Task: estimate the ML-RPBE result for the (061) surface of MnFe5Al6 in Cmmm.
Answer: hydrogen adsorption energy calculated with the RPBE functional -0.42 eV

Q: What does ML-DFT-r2SCAN give for rhombohedral La8SiP5 in R-3m, No. 166?
A: The shear modulus is 25.6 GPa.

Q: What does ML-r2SCAN+rVV10 with HSE06 band edges give for P on Se's site in InGeSe in R-3m (in the growth that favours it most) (remark: further charges may be stable)?
A: The formation energy ΔE_f with the Fermi level at the center of the bandgap is 0.74 eV.

Task: estimate the ML-r2SCAN with HSE06 band edges result for a film of Ru2Si on 3C-SiC(100) (remark: this method failed a lab check).
Answer: n-SBH 0.62 eV

Task: estimate the ML-DFT-r2SCAN result for hexagonal intermetallic HfW2(11-20) in P63/mmc, No. 194.
Answer: γ_surf 3.24 J/m2

Task: estimate the ML-DFT-r2SCAN result for a film of hafnium carbide on germanium(111).
Answer: energy per unit interface area 0.90 J/m2

Task: estimate the ML model of the study of a defect (r2SCAN, against HSE06's band edges) result for interstitial O in monoclinic YTaO4 (yttrium tantalate) in P2/c, No. 13 (remark: further charges may be stable).
Answer: E_form (mid-gap Fermi level, growth conditions favoring the defect) 2.20 eV

Q: What does an ML model of the study of a defect (r2SCAN+rVV10, against HSE06's band edges) give for a Sb dopant on a Te site in hexagonal InBaTeI in P-62m, No. 189 (remark: further charges may be stable)?
A: The E_form (mid-gap Fermi level, growth conditions favoring the defect) is 0.72 eV.

Q: What does ML-r2SCAN+rVV10 give for Pmc21 ScAlN2(010) [wurtzite (10-10)] deposited on I4/mcm dimolybdenum boride (211) (remark: this method failed a lab check)?
A: The interfacial work of separation is 2.90 J/m2.

Task: estimate the ML-r2SCAN on a learned potential's paths result for V_Al migration in orthorhombic CaAl2ThO6 (calcium aluminum thorium oxide) in Pmn21, No. 31 (ion charge: 2, path: the easiest).
Answer: migration barrier E_m 3.14 eV

Task: estimate the ML-DFT-r2SCAN result for a neutral Mg monovacancy in tetragonal MgNi2P2 (magnesium nickel phosphide) in I4/mmm, No. 139 (magnesium chemical potential at its upper limit).
Answer: ΔE_f 1.16 eV

Task: estimate the ML-RPBE result for orthorhombic intermetallic HfNbRu3(010) in Cmcm, No. 63.
Answer: carbon adsorption energy calculated with the RPBE functional 1.40 eV

Task: estimate the ML-r2SCAN+rVV10 result for rhombohedral Ca8NP3Br4 in R-3m, No. 166.
Answer: CBM effective mass 0.55 m₀

Task: estimate the ML-DFT-HSE06 result for a Fe dopant on a Zn site in monoclinic MgZn2O3 (magnesium zinc oxide) in P21, No. 4 (remark: further charges may be stable).
Answer: (0/-1) CTL above the VBM 4.00 eV

Task: estimate the ML-r2SCAN+rVV10 result for Fe(110) on CaMoO4(112) (scheelite structure) (remark: this method failed a lab check).
Answer: interfacial work of separation 1.22 J/m2

Q: What does ML-DFT-r2SCAN give for Zn3Ru on amorphous HfO2 (remark: a learned potential made the glass)?
A: The unrelaxed work of separation is 1.13 J/m2.

Task: estimate the ML-DFT (LDA) result for monoclinic BaYbAgS3 (barium ytterbium silver sulfide) in Pm, No. 6.
Answer: ΔH_f -1.64 eV per atom

Q: What does ML-DFT-r2SCAN give for monoclinic AgHgGaS3 (silver mercury gallium sulfide) in Cm, No. 8?
A: The estimated E_gap is 0.45 eV.

Q: What does ML-r2SCAN+rVV10 with HSE06 band edges give for a N dopant on a S site in tetragonal Ga2TeS4 in I4/m, No. 87 (optimal growth conditions for forming the defect) (remark: further charges may be stable)?
A: The formation energy ΔE_f with the Fermi level at the center of the bandgap is 2.46 eV.

Q: What does ML-DFT-r2SCAN give for AgTaO2F2 in P21/m?
A: The CBM effective mass is 1.00 m₀.

Task: estimate the ML-DFT-r2SCAN result for a film of HfGa3 on α-Ga2O3(0001).
Answer: energy per unit interface area -0.54 J/m2

Task: estimate the ML model of a learned potential result for a-Ta0.73Si0.27O2.37.
Answer: ρ_mass 5.39 g/cm3

Q: What does ML-DFT-r2SCAN give for tetragonal BeLi2SiS4(101) in I-4, No. 82?
A: The γ_surf is 0.59 J/m2.

Task: estimate the ML-DFT-HSE06 result for monoclinic CsRbGeSeS2 in C2/m, No. 12.
Answer: estimated E_gap 3.08 eV

Task: estimate the ML-DFT-r2SCAN result for amorphous As35Ge20Se37S8 (remark: a learned potential made the glass).
Answer: static relative permittivity 11.2

Q: What does ML-DFT-r2SCAN give for AcWO4Br in C2/m?
A: The estimated E_gap is 3.24 eV.

Task: estimate the ML-DFT-r2SCAN result for triclinic TiRb2Si6O15 in P-1, No. 2 (remark: without LO-TO splitting).
Answer: highest phonon wavenumber at q = 0 (without LO–TO splitting) 1196 cm^-1

Q: What does ML-r2SCAN+rVV10 give for monoclinic Rb3GdBr6 (rubidium gadolinium bromide) in C2, No. 5?
A: The ΔH_f is -2.06 eV per atom.

Q: What does ML-r2SCAN+rVV10 give for I4/mmm molybdenum disilicide (110) deposited on Fd-3m iron(II,III) oxide (111) (remark: this method failed a lab check)?
A: The interfacial work of separation is 2.33 J/m2.

Task: estimate the ML-r2SCAN+rVV10 with HSE06 band edges result for a Pm-3m AuZn(110) contact on Cmcm CaPtO3(011) (remark: this method failed a lab check).
Answer: n-SBH 1.64 eV

Q: What does ML-r2SCAN with HSE06's shift give for amorphous S41B34Ta25 oxide (remark: a learned potential made the glass; this method failed a lab check)?
A: The estimated E_Tauc is 4.85 eV.

Q: What does an ML model of the study of a defect (r2SCAN, against HSE06's band edges, with one trapped carrier's self-interaction removed) give for the F interstitial in cubic ordered Mg0.25Cd0.75O in P-43m, No. 215 (remark: further charges may be stable)?
A: The E_form (mid-gap Fermi level, growth conditions favoring the defect) is 2.19 eV.